Learned estimates of DFT results for possibly hypothetical materials (not simulated directly):

compound, space group, system, method, remark, result
LaRh2 on In2AsP(110), -, -, ML-DFT (r2SCAN), -, interface energy per unit area -0.36 J/m^2
BaMg3(CO3)4, R32, Si on Mg's site, ML-hybrid DFT (HSE06), further charges may be stable, (-/0) defect level above the top of the valence band 5.82 eV
Cu2MnTe2S, #9, "neutral S vacancy, S-rich", ML-r2SCAN+rVV10, -, formation enthalpy 2.50 eV
cobalt nickel tin germanide (Co2Ni3SnGe4), #115, -, ML-DFT (r2SCAN), -, plasma frequency 3.86 eV
"Al0.6875Ga0.3125Sb/InAs heterostructure, pseudomorphic on CdSe(110)", -, -, ML-HSE06 + spin-orbit coupling, this method failed a lab check, valence band offset of the first layer with respect to the second layer 0.37 eV
Im-3m V(100) on I4mm BaSrTi2O6(110) [perovskite (100)], -, -, ML-r2SCAN+rVV10, this method failed a lab check, work of separation per unit area 3.65 J/m^2
LiTa3Ge4PdO16, #74, -, ML-PBE0, without LO-TO splitting, highest Γ-point phonon frequency 930 cm-1
Y2Ca12Ge7, P-3, (0001) surface, ML-DFT (r2SCAN), -, γ_surf 0.68 J/m^2